A fitted model's guesses

Within ML-r2SCAN, Ni4TiSb2(211) (space group P42/mnm) is found to have an electron work function of 4.5 eV.

Within ML-HSE06, F on the Se site (FSe) in CuLaSe2 (space group P21/c) (remark: further charges may be stable) is found to have a (+/0) charge transition level above the VBM of 1.7 eV.

Within ML-r2SCAN, a neutral Cs vacancy in Cs5Ge3 (space group Amm2) (Cs-rich) is found to have an energy of formation of 0.8 eV.

Ta2Nb3VIn3C6 (space group F-43m) was studied in ML-r2SCAN, where its bulk modulus B equals 181 GPa.